Surrogate-model predictions

Formula & Symmetry & Case & Functional & Remark & Result \\
\hline
m-hafnium(IV) oxide & - & Be-Zr pair (Be_Hf–Zr_Hf) & surrogate HSE06 & shallow levels aren't counted & (0/2-) charge transition level above the VBM 1.4 eV \\
alpha-Al2O3 & R-3c & As on Al's site next to interstitial Mn & estimated HSE06 & - & binding energy of the complex for (As_Al-Mn_i)^{2+} from As_Al^{+} + Mn_i^{+} (isolated defects minus complex) 0.66 eV \\
3C-carborundum & F-43m & diffusion of the Sn_C-V_C complex, q=-2 & surrogate r2SCAN & - & migration barrier 5.32 eV \\